Predictions of a model fitted to DFT.

TaSbN2 in P21, (001) surface; ML-DFT (r2SCAN); surface energy per unit area: 0.36 J/m²
rhombohedral Hf₈Fe₅ (011̄2) in #166; ML-DFT (r2SCAN); surface energy per unit area: 2.13 J/m²